Machine-learning estimates, not calculations

- TiO(201̄) [C2/m]/Co(100) [Fm3̄m] interface: surrogate r2SCAN+rVV10 W_sep 3.4 J m⁻²
- La(001)/HfSi₂(111) (C49 structure): surrogate r2SCAN+rVV10 (remark: this method has passed no lab check, and failed one on pairs that react) W_sep 2.9 J m⁻²
- WS₂(0001) [P6₃/mmc]/AlInAs₂(112) [P4̄m2] [zincblende (110)] interface: surrogate r2SCAN+rVV10 W_sep 0.2 J m⁻²
- MgO(100) [Fm3̄m]/Y₂Ge₂O₇(001) [P4₃2₁2] interface: surrogate r2SCAN+rVV10 W_sep 1.1 J m⁻²
- TaGe₂(101̄0) [P6₂22]/HfZrO₄(001) [P2₁] [ferroelectric hafnia (100)] interface: surrogate r2SCAN+rVV10 (remark: this method failed a lab check: work of separation) W_sep 1.6 J m⁻²
- Sn(100) [I4₁/amd]/ZrIr₃(100) [Pm3̄m] interface: surrogate r2SCAN+rVV10 W_sep 3.9 J m⁻²
- P4/mmm MnPd(001) on P4/mbm Hf3Ge2(100): surrogate r2SCAN+rVV10 W_sep 3.6 J m⁻²
- LaRh₂(110) [Fd3̄m]/TiIr₃(110) [Pm3̄m] interface: surrogate r2SCAN+rVV10 W_sep 4.9 J m⁻²
- Ca(100) [Fm3̄m]/Ni₃C(112̄3) [R3̄c] interface: surrogate r2SCAN+rVV10 W_sep 2.8 J m⁻²
- ZrSi(001) [Cmcm]/Nb₂O₅(100) [C2/c] interface: surrogate r2SCAN+rVV10 (remark: this method failed a lab check: work of separation) W_sep 2.1 J m⁻²
- TmAu(111) [Pm3̄m]/HfRu(100) [Pm3̄m] interface: surrogate r2SCAN+rVV10 W_sep 3.5 J m⁻²
- Ca₃AsN(100) [Pnma]/PdS(110) [P4₂/m] interface: surrogate r2SCAN+rVV10 W_sep 1.3 J m⁻²
- TiN(100) [Fm3̄m]/BaCu₂O₂(001) [I4₁/amd] interface: surrogate r2SCAN+rVV10 (remark: this method failed a lab check: work of separation) W_sep 1.3 J m⁻²
- Ru₂Si(100) [Pnma]/Cu₂GeTe₃(101) [Imm2] interface: surrogate r2SCAN+rVV10 W_sep 3 J m⁻²
- Fm-3m K2S(110) on I-42d CuAlS2(110): surrogate r2SCAN+rVV10 W_sep 0.8 J m⁻²
- CaWO₄(112) [I4₁/a]/Bi₂Te₃(0001) [R3̄m] interface: surrogate r2SCAN+rVV10 W_sep 0.3 J m⁻²
- Imma BaAg2(121) on P3121 GeO2(10-10): surrogate r2SCAN+rVV10 (remark: this method failed a lab check: work of separation) W_sep 2.2 J m⁻²
- Tm(101̄1) [P6₃/mmc]/Tb(0001) [P6₃/mmc] interface: surrogate r2SCAN+rVV10 W_sep 2 J m⁻²
- Pd₃S(001) [Cmcm]/ZnSe₂(110) [Pa3̄] interface: surrogate r2SCAN+rVV10 (remark: this method failed a lab check: work of separation) W_sep 1.7 J m⁻²
- KPrO₂(101̄4) [R3̄m]/Cu₂SiSe₃(010) [Cc] interface: surrogate r2SCAN+rVV10 W_sep 0.8 J m⁻²
- VIr₃(100) [Pm3̄m]/CaZnF₄(001) [I4₁/a] interface: surrogate r2SCAN+rVV10 (remark: this method failed a lab check: work of separation) W_sep 1.8 J m⁻²
- Co(100) [Fm3̄m]/PrMg₂(100) [Fd3̄m] interface: surrogate r2SCAN+rVV10 W_sep 3.1 J m⁻²
- CaAg(010) [Cmcm]/ErMg(100) [Pm3̄m] interface: surrogate r2SCAN+rVV10 W_sep 1.4 J m⁻²
- NdTe(100) [Fm3̄m]/BaO(100) [Fm3̄m] interface: surrogate r2SCAN+rVV10 (remark: this method failed a lab check: work of separation) W_sep 0.5 J m⁻²